{"formula": "SnPd9Y2", "sg": "P4/mmm", "xc": "ML-r2SCAN meta-GGA", "wavelength (dip in reflectance) [nm]": 678}
{"formula": "BiSc3", "sg": "P2_1/m", "xc": "ML-r2SCAN meta-GGA", "wavelength (dip in reflectance) [nm]": 492}
{"formula": "Pd6BaO12", "sg": "C2/m", "xc": "ML-r2SCAN meta-GGA", "wavelength (dip in reflectance) [nm]": 580}
{"formula": "CaAuAgSr", "sg": "P-1", "xc": "ML-r2SCAN meta-GGA", "wavelength (dip in reflectance) [nm]": 609}
{"formula": "HfZr2NiIr2Ga3", "sg": "Amm2", "xc": "ML-r2SCAN meta-GGA", "wavelength (dip in reflectance) [nm]": 540}
{"formula": "IrAl3Sc2Y8", "sg": "P6_3/mmc", "xc": "ML-r2SCAN meta-GGA", "wavelength (dip in reflectance) [nm]": 478}
{"formula": "Cd2SiAs3PIr2", "sg": "P312", "xc": "ML-r2SCAN meta-GGA", "wavelength (dip in reflectance) [nm]": 538}
{"formula": "AuPd4Y", "sg": "F-43m", "xc": "ML-r2SCAN meta-GGA", "wavelength (dip in reflectance) [nm]": 603}
{"formula": "Co6YbSi6", "sg": "P6/mmm", "xc": "ML-r2SCAN meta-GGA", "wavelength (dip in reflectance) [nm]": 490}
{"formula": "Ca6IrPd5", "sg": "Cmmm", "xc": "ML-r2SCAN meta-GGA", "wavelength (dip in reflectance) [nm]": 461}
{"formula": "Zn2Nb3Y2", "sg": "R-3m", "xc": "ML-r2SCAN meta-GGA", "wavelength (dip in reflectance) [nm]": 491}
{"formula": "Bi3TlPd4Ba2", "sg": "P-4m2", "xc": "ML-r²SCAN+rVV10", "wavelength (dip in reflectance) [nm]": 473}
{"formula": "ScMnCu4Zn2", "sg": "P4/mmm", "xc": "ML-r2SCAN meta-GGA", "wavelength (dip in reflectance) [nm]": 457}
{"formula": "AlNi2Pd", "sg": "Fm-3m", "xc": "ML-r2SCAN meta-GGA", "wavelength (dip in reflectance) [nm]": 484}
{"formula": "RhScPt6La2", "sg": "R-3m", "xc": "ML-r2SCAN meta-GGA", "wavelength (dip in reflectance) [nm]": 579}
{"formula": "Cu4Sr3Ge4", "sg": "P-6", "xc": "ML-r2SCAN meta-GGA", "wavelength (dip in reflectance) [nm]": 460}
{"formula": "La3Tl3Pt2In", "sg": "P-62m", "xc": "ML-r2SCAN meta-GGA", "wavelength (dip in reflectance) [nm]": 441}
{"formula": "Al2ZnRuSc3P2", "sg": "Amm2", "xc": "ML-r2SCAN meta-GGA", "wavelength (dip in reflectance) [nm]": 549}
{"formula": "Dy4ZnC2Bi", "sg": "P4/mmm", "xc": "ML-r2SCAN meta-GGA", "wavelength (dip in reflectance) [nm]": 467}
{"formula": "AuMo3CrMg6", "sg": "P-43m", "xc": "ML-r2SCAN meta-GGA", "wavelength (dip in reflectance) [nm]": 481}
{"formula": "PdMgSc2Ba", "sg": "P4/mmm", "xc": "ML-r2SCAN meta-GGA", "wavelength (dip in reflectance) [nm]": 508}
{"formula": "AuS", "sg": "Cmcm", "xc": "ML-r2SCAN meta-GGA", "wavelength (dip in reflectance) [nm]": 560}
{"formula": "Al2Au4Pt", "sg": "R-3m", "xc": "ML-r2SCAN meta-GGA", "wavelength (dip in reflectance) [nm]": 458}
{"formula": "Zn2Au3Cu", "sg": "Cmmm", "xc": "ML-r2SCAN meta-GGA", "wavelength (dip in reflectance) [nm]": 457}
{"formula": "Pt2Rh6Ta", "sg": "C2/m", "xc": "ML-r2SCAN meta-GGA", "wavelength (dip in reflectance) [nm]": 435}
{"formula": "NiMg3Si3", "sg": "C2/m", "xc": "ML-r2SCAN meta-GGA", "wavelength (dip in reflectance) [nm]": 672}
{"formula": "Ru4PdSc3", "sg": "Pmmm", "xc": "ML-r2SCAN meta-GGA", "wavelength (dip in reflectance) [nm]": 479}
{"formula": "Pt3NbSi", "sg": "P4/nmm", "xc": "ML-r2SCAN meta-GGA", "wavelength (dip in reflectance) [nm]": 510}
{"formula": "Y4MgAs4Pt3Au4", "sg": "Amm2", "xc": "ML-r2SCAN meta-GGA", "wavelength (dip in reflectance) [nm]": 588}
{"formula": "ZrOsRhAg", "sg": "F-43m", "xc": "ML-r2SCAN meta-GGA", "wavelength (dip in reflectance) [nm]": 522}
{"formula": "BiThLaTe", "sg": "P4/nmm", "xc": "ML-r2SCAN meta-GGA", "wavelength (dip in reflectance) [nm]": 686}
{"formula": "Ir3Rh2Ni", "sg": "C2/c", "xc": "ML-r2SCAN meta-GGA", "wavelength (dip in reflectance) [nm]": 462}